Within ML-r²SCAN+U, NaMgAlF6 (space group P-31c) is found to have a valence-band density-of-states effective mass of 34.7 m_0. Within ML-r²SCAN+rVV10, InICl4 (space group C2/c) is found to have a valence-band density-of-states effective mass of 7.5 m_0. Si16H17TeO3S2 (space group P-1) was studied in ML-r²SCAN+rVV10, where its valence-band density-of-states effective mass equals 3.82 m_0. HgZnTeS (space group R3m) was studied in ML-HSE06 + SOC, where its valence-band density-of-states effective mass equals 0.72 m_0. GaSb2Se2Br4 (space group P-1) was studied in ML-r²SCAN+rVV10, where its valence-band density-of-states effective mass equals 3.20 m_0. NbV3Ga4Cl22 (space group C2/c) was studied in ML-r²SCAN+U+rVV10, where its valence-band density-of-states effective mass equals 11.3 m_0. Within ML-r²SCAN+rVV10, C6Br6AgNS4 (space group Cmcm) is found to have a valence-band density-of-states effective mass of 4.4 m_0. Mg5TiO4(BO3)2 (space group Pmc21) was studied in ML-r2SCAN, where its valence-band density-of-states effective mass equals 8.7 m_0. C3H10NCl (space group P21/m) was studied in ML-r²SCAN+rVV10, where its valence-band density-of-states effective mass equals 10.0 m_0. CsRb3K2F6 (space group C2/m) was studied in ML-r2SCAN, where its valence-band density-of-states effective mass equals 15.4 m_0. Fr4Al3H8Rh (space group P2/m) was studied in ML-r2SCAN, where its valence-band density-of-states effective mass equals 3.56 m_0. Y3AlSi5ON10 (space group P2) was studied in ML-r2SCAN, where its valence-band density-of-states effective mass equals 2.79 m_0.